Estimated by a model fitted to DFT

At the surrogate r²SCAN+rVV10 level, a film of Ba(110) on KMgF3(110) (remark: this method failed a lab check: a work of adhesion's change between two substrates) shows a W_sep of 0.51 J m⁻².
According to surrogate r²SCAN+rVV10, tetragonal FeNi(001) deposited on orthorhombic SrHfO3(010) (remark: this method failed a lab check: work of separation) has a W_sep of 2.19 J m⁻².
At the surrogate r²SCAN+rVV10 level, cubic DyH2(110) deposited on monoclinic MoTe2(001) shows a W_sep of 0.98 J m⁻².
According to surrogate r²SCAN+rVV10, cubic ZrMo2(111) deposited on hexagonal Nb4AlC3(0001) has a W_sep of 5.6 J m⁻².
At the surrogate r²SCAN+rVV10 level, I4/mmm Sr2ZnN2(110) on Pna21 MgGeN2(120) shows a W_sep of 1.35 J m⁻².
According to surrogate r²SCAN+rVV10, hexagonal GaN(11-20) deposited on orthorhombic Bi2GeO5(110) has a W_sep of 0.91 J m⁻².
According to surrogate r²SCAN+rVV10, tetragonal TaP(001) deposited on cubic HoRh(100) has a W_sep of 5.28 J m⁻².
At the surrogate r²SCAN+rVV10 level, P-3m1 Ag2F(01-11) on Cmcm ZrSi(001) shows a W_sep of 2.27 J m⁻².
According to surrogate r²SCAN+rVV10, orthorhombic BaAg2(112) deposited on cubic HoMg(110) has a W_sep of 1.6 J m⁻².
At the surrogate r²SCAN+rVV10 level, cubic TmTl(110) deposited on tetragonal MoO2(100) shows a W_sep of 2.38 J m⁻².
At the surrogate r²SCAN+rVV10 level, hexagonal Co(0001) deposited on hexagonal NbB2(10-11) shows a W_sep of 4.2 J m⁻².
According to surrogate r²SCAN+rVV10, cubic BP(111)A deposited on trigonal ZrSe2(0001) has a W_sep of 0.64 J m⁻².
According to surrogate r²SCAN+rVV10, Pnma Ru2Si(001) on P63mc GaN(11-20) (remark: this method failed a lab check: work of separation) has a W_sep of 2.16 J m⁻².
At the surrogate r²SCAN+rVV10 level, orthorhombic CrB4(101) deposited on rhombohedral NaErS2(10-14) (remark: this method failed a lab check: work of separation) shows a W_sep of 1.11 J m⁻².
At the surrogate r²SCAN+rVV10 level, tetragonal NbP(001) deposited on trigonal SrMg2Sb2(0001) (remark: this method failed a lab check: work of separation) shows a W_sep of 1.92 J m⁻².
At the surrogate r²SCAN+rVV10 level, tetragonal TaO2(101) deposited on orthorhombic Nb3B4(001) shows a W_sep of 3.02 J m⁻².
According to surrogate r²SCAN+rVV10, a film of Pd(001) on anatase-structured TiO2(001) (remark: this method failed a lab check: a work of adhesion's change between two substrates) has a W_sep of 1.39 J m⁻².
At the surrogate r²SCAN+rVV10 level, orthorhombic RuB2(001) deposited on tetragonal Sn(101) shows a W_sep of 2.84 J m⁻².
At the surrogate r²SCAN+rVV10 level, a film of Pt3Sn(111) on Si-terminated Mo3Si(110) (remark: this method has passed no lab check, and failed one on pairs that react) shows a W_sep of 3.34 J m⁻².
At the surrogate r²SCAN+rVV10 level, hexagonal HfB2(10-11) deposited on rhombohedral RbSmS2(10-14) (remark: this method failed a lab check: work of separation) shows a W_sep of 1.33 J m⁻².
According to surrogate r²SCAN+rVV10, hexagonal NbSe2(0001) deposited on cubic CsBr(110) (remark: this method failed a lab check: work of separation) has a W_sep of 0.31 J m⁻².
According to surrogate r²SCAN+rVV10, hexagonal NiAs(10-10) deposited on tetragonal Nb5Si3(110) has a W_sep of 3.16 J m⁻².
At the surrogate r²SCAN+rVV10 level, monoclinic ZnSiO3(100) deposited on monoclinic CaAl4O7(100) shows a W_sep of 1.65 J m⁻².
According to surrogate r²SCAN+rVV10, hexagonal Ti2GaC(0001) deposited on orthorhombic BaPbO3(110) (remark: this method failed a lab check: work of separation) has a W_sep of 4.88 J m⁻².
At the surrogate r²SCAN+rVV10 level, orthorhombic PdSe2(001) deposited on cubic SrO(100) shows a W_sep of 0.52 J m⁻².
According to surrogate r²SCAN+rVV10, cubic LaPb3(110) deposited on rhombohedral SrCN2(01-12) (remark: this method failed a lab check: work of separation) has a W_sep of 0.72 J m⁻².
At the surrogate r²SCAN+rVV10 level, cubic LiF(100) deposited on monoclinic As2Te3(201) shows a W_sep of 0.19 J m⁻².
According to surrogate r²SCAN+rVV10, hexagonal Hf2S(0001) deposited on tetragonal TiH2(101) has a W_sep of 2.76 J m⁻².
According to surrogate r²SCAN+rVV10, cubic Cu(100) deposited on cubic DyNiSb(100) (remark: this method failed a lab check: work of separation) has a W_sep of 2.4 J m⁻².
According to surrogate r²SCAN+rVV10, P63/mmc Co(10-11) on P213 RuSi(100) (remark: this method failed a lab check: work of separation) has a W_sep of 4.14 J m⁻².
According to surrogate r²SCAN+rVV10, cubic Cu3Au(111) deposited on cubic YH2(111) has a W_sep of 1.98 J m⁻².
At the surrogate r²SCAN+rVV10 level, tetragonal Fe2B(101) deposited on tetragonal FePt(001) shows a W_sep of 4.16 J m⁻².